Properties predicted by machine learning for possibly hypothetical materials

crystal; symmetry; system; functional; defect formation enthalpy ΔHf [eV]
Ba5Ge8O21; C2/c; neutral v_O center, O-rich; ML-r²SCAN; 2.90